At the ML-r2SCAN+rVV10 level, HgVSb3F22 [P1, triclinic] shows an effective mass (holes) of 26 m₀.
At the ML-r2SCAN+rVV10 with HSE06 band edges level, a NiSi2 (110) contact to ML BiOCl (remark: this method failed a lab check) shows an electron barrier height of -0.1 eV.
According to ML-r2SCAN+rVV10, a (112) slab of In2CaAs [P4/mmm, tetragonal] has a work function Φ of 3.6 eV.
At the ML-hybrid DFT (HSE06) level, the (101) surface of Sc2S3 [Pnma] (from the bulk band edges) shows an ionization energy of 6.5 eV.